Surrogate-model predictions

A complex of iron substituting for hafnium and yttrium substituting for hafnium in monoclinic HfO2 (space group P21/c) was studied in ML-predicted HSE06 (remark: shallow levels aren't counted), where its ε(-2/-3) − E_V equals 3.67 eV.

Within ML-predicted HSE06, the Hf-on-Ga substitution directly beside Fe on the Ga sublattice in α-GaN (remark: shallow levels aren't counted) is found to have a +1/0 thermodynamic level (from VBM) of 2.14 eV.

Zr occupying one In site directly beside a single Ni interstitial in bixbyite In2O3 was studied in estimated HSE06 (remark: shallow levels aren't counted), where its +3/+2 thermodynamic level (from VBM) equals 1.69 eV.